Predictions of a model fitted to DFT for materials that may not exist (not simulated directly):

We ran ML-HSE06 + spin-orbit coupling on the junction between GaSb and In0.3125Al0.6875As0.9375P0.0625 on a (001) Zn0.875Cd0.125Te substrate (remark: this method failed a lab check) and found that its hole barrier from the first layer into the second is 0.8 eV.
We ran ML-HSE06 + spin-orbit coupling on the junction between Zn0.6875Cd0.3125Se and Zn0.5625Cd0.1875Mg0.25Se on a (001) Hg0.5625Mg0.4375S substrate (remark: this method failed a lab check) and found that its hole barrier from the first layer into the second is 0.2 eV.
When the junction between CdS0.75Te0.25 and In0.625Al0.375As on a (110) AlAs substrate is calculated with ML-HSE06 + spin-orbit coupling (remark: this method failed a lab check), the hole barrier from the first layer into the second is -0.6 eV.
When the junction between Si0.96875Ge0.03125 and Si0.59375Ge0.40625 on a (001) Si substrate is calculated with ML-HSE06 + spin-orbit coupling (remark: this method failed a lab check), the hole barrier from the first layer into the second is -0.4 eV.
When InAs/Cd0.6875Mg0.3125S on InAs(001) is calculated with ML-HSE06 + spin-orbit coupling (remark: this method failed a lab check), the hole barrier from the first layer into the second is 1.4 eV.
When the junction between GaSb and In0.0625Al0.8125Ga0.125N on a (0001) Al0.75Ga0.25N substrate is calculated with ML-HSE06 + spin-orbit coupling (remark: this method failed a lab check), the hole barrier from the first layer into the second is 2.5 eV.
When the junction between GaAs0.4375P0.5625 and In0.5Al0.25Ga0.25P on a (001) In0.5Ga0.5P substrate is calculated with ML-HSE06 + spin-orbit coupling (remark: this method failed a lab check), the hole barrier from the first layer into the second is 0.5 eV.
When the junction between In0.25Ga0.75As and GaAs0.5625Sb0.4375 on a (001) InP substrate is calculated with ML-HSE06 + spin-orbit coupling (remark: this method failed a lab check), the hole barrier from the first layer into the second is -0.3 eV.
When the junction between In0.1875Al0.8125N and In0.125Al0.875N on a (0001) Al0.0625Ga0.9375N substrate is calculated with ML-HSE06 + spin-orbit coupling (remark: this method failed a lab check), the hole barrier from the first layer into the second is 0.1 eV.
We ran ML-HSE06 + spin-orbit coupling on the junction between Zn0.625Mg0.375S0.125Se0.875 and In0.1875Al0.8125As on a (001) InP substrate (remark: this method failed a lab check) and found that its hole barrier from the first layer into the second is -0.9 eV.
We ran ML-HSE06 + spin-orbit coupling on the junction between AlAs0.0625P0.6875Sb0.25 and In0.125Al0.875P on a (001) AlAs substrate (remark: this method failed a lab check) and found that its hole barrier from the first layer into the second is 0.5 eV.
We ran ML-HSE06 + spin-orbit coupling on the junction between GaAs0.375P0.625 and In0.1875Al0.3125Ga0.5P on a (001) GaP substrate (remark: this method failed a lab check) and found that its hole barrier from the first layer into the second is 0.4 eV.